Machine-learning estimates for real and hypothetical materials

GdGe2I6 (space group C2/m, No. 12) was studied in ML-r²SCAN+rVV10, where its hole mass equals 1.36 m_e.